Machine-learning estimates, not calculations

wurtzite GaN (P63mc), 1NN complex of one In atom in place of a host Ga atom with one K atom in place of a host Ga atom / ML-predicted HSE06 (remark: shallow levels aren't counted) / ε(0/-1) − E_V 1.13 eV
HfZrO4 (Pc), complex of one Sr atom in place of a host Zr atom and the Re_Zr substitutional defect at nearest-neighbour separation, an ordered alloy / estimated HSE06 (remark: shallow levels aren't counted) / thermodynamic -1/-2 level above the valence band 3.94 eV
wurtzite AlN, Ni atom at an interstitial site beside Cl in place of one N atom / ML-estimated HSE06 (remark: shallow levels aren't counted) / thermodynamic charge transition level (+2/+1) from the valence band 4.05 eV
diamond (carbon), germanium substitutional complexed with a vanadium interstitial defect / ML-HSE06 hybrid DFT (remark: shallow levels aren't counted) / (+/0) thermodynamic transition level above the valence band edge 3.42 eV
alpha-Al2O3 (R-3c), C_Al-P_Al complex / ML-HSE06 (remark: shallow levels aren't counted) / +1/0 thermodynamic level (from VBM) 4.73 eV
hafnon, HfSiO4, substitutional Ba on the Hf site with a single N atom replacing O as its nearest neighbour / ML-HSE06 (remark: shallow levels aren't counted) / transition level above valence band (+2/+1) 1.64 eV
α-quartz SiO2, Be on Si's site next to Zr on Si's site / ML-estimated HSE06 (remark: shallow levels aren't counted) / location of ε(-1/-2) above the valence band edge 3.33 eV
monoclinic HfO2 (P21/c), Ti on Hf's site next to W on Hf's site / ML-HSE06 (remark: shallow levels aren't counted) / 0/-1 thermodynamic level (from VBM) 3.81 eV
bulk 2H-WSe2, complex of interstitial N and substitutional S on the Se site at nearest-neighbour separation / ML-HSE06 (remark: shallow levels aren't counted) / location of ε(0/-1) above the valence band edge 0.95 eV
bixbyite In2O3, lanthanum substituting for indium paired with molybdenum replacing an indium atom / surrogate HSE06 (remark: shallow levels aren't counted) / transition level above valence band (+2/+1) 2.33 eV
monoclinic ZrO2, S substituting for O paired with substitutional W on the Zr sublattice / surrogate HSE06 (remark: shallow levels aren't counted) / (+2/+1) level measured from the valence band maximum 2.95 eV
cubic CaF2, As_Ca-La_Ca pair / estimated HSE06 (remark: shallow levels aren't counted) / transition level above valence band (+2/0) 5.23 eV
4H-SiC, Fe on C's site next to a vacancy of C / ML-estimated HSE06 (remark: shallow levels aren't counted) / location of ε(+3/+2) above the valence band edge 0.2 eV
zinc-blende GaAs (F-43m), complex of F occupying one As site and one S atom in place of a host As atom at nearest-neighbour separation / ML-estimated HSE06 (remark: shallow levels aren't counted) / position of the +1/-1 level above the VBM 1.03 eV
MgO (Fm-3m), nearest-neighbour pair of an interstitial Mn atom and a single Ge atom replacing Mg / ML-predicted HSE06 (remark: shallow levels aren't counted) / transition level above valence band (+3/+2) 3.5 eV
sphalerite ZnSe, Zr at a site normally held by Zn next to Cl at an interstitial site / surrogate HSE06 (remark: shallow levels aren't counted) / transition level above valence band (+2/+1) 0.05 eV
cubic Y2O3 (Ia-3), nearest-neighbor pair of Ta in place of one Y atom and a Be atom occupying an Y site / ML-estimated HSE06 (remark: shallow levels aren't counted) / transition level above valence band (+2/+1) 0.78 eV
ZrSiO4 (I41/amd), N substituting for O next to Zn on the Zr site / surrogate HSE06 (remark: shallow levels aren't counted) / ε(-1/-2) − E_V 2.55 eV
c-Si, P on Si's site next to interstitial Si / ML-estimated HSE06 (remark: shallow levels aren't counted) / location of ε(0/-1) above the valence band edge 0.83 eV
wurtzite ZnO (P63mc), first-neighbour pair formed by Cd at a site normally held by Zn and an interstitial F atom / surrogate HSE06 (remark: shallow levels aren't counted) / ε(0/-1) above the valence band maximum 0.78 eV
zinc-blende CdTe, Fe_Cd-Na_Cd pair / ML-predicted HSE06 (remark: shallow levels aren't counted) / thermodynamic 0/-1 level above the valence band 0.35 eV
zinc-blende AlAs, P on Al's site next to Zn on Al's site / estimated HSE06 (remark: shallow levels aren't counted) / ε(+1/0) above the valence band maximum 1.46 eV
argutite (GeO2), Be atom occupying a Ge site paired with Ta substituting for Ge / estimated HSE06 (remark: shallow levels aren't counted) / location of ε(0/-1) above the valence band edge 0.9 eV
monoclinic Ga2O3, complex of scandium replacing a gallium atom and interstitial manganese / surrogate HSE06 (remark: shallow levels aren't counted) / +2/+1 ionization level above the VBM 2.61 eV
zinc-blende InP, Ag on In's site next to Sc on In's site / estimated HSE06 (remark: shallow levels aren't counted) / ε(0/-1) − E_V 0.25 eV
β-Si3N4 (P63/m), Ca_Si-La_Si complex / surrogate HSE06 (remark: shallow levels aren't counted) / thermodynamic +1/0 level above the valence band 0.82 eV
Ge-I, zinc replacing a germanium atom paired with an iron interstitial / estimated HSE06 (remark: shallow levels aren't counted) / position of the 0/-1 level above the VBM 0.21 eV
zinc-blende GaP, Mn on Ga's site next to N on P's site / surrogate HSE06 (remark: shallow levels aren't counted) / thermodynamic charge transition level (-1/-2) from the valence band 2.11 eV
wurtzite BeO (P63mc), Y on Be's site next to interstitial vanadium (V, which isn't a vacancy) / surrogate HSE (remark: shallow levels aren't counted) / transition level above valence band (0/-1) 8.07 eV
hexagonal La2O3, vacancy of O next to interstitial Fe / surrogate HSE06 (remark: shallow levels aren't counted) / (+1/0) level measured from the valence band maximum 4.12 eV
zinc-blende BAs, single As vacancy directly beside an interstitial Cu atom / ML-HSE06 (remark: shallow levels aren't counted) / +1/0 level, VBM-referenced 0.46 eV